Estimates from a network trained on simulations (not calculations).

compound, symmetry, method, remark, result
Tb3SiCl3, I4132, ML-r²SCAN+rVV10, -, shear modulus 28 GPa
"interface of LaxBi1−xScO3 (x = 0.5) with PbTiO3, pseudomorphic on Ba0.5Pb0.5TiO3(001)", -, an ML model of a dielectric-dependent hybrid with spin–orbit coupling, this method failed a lab check, electron barrier from the first layer into the second -1.2 eV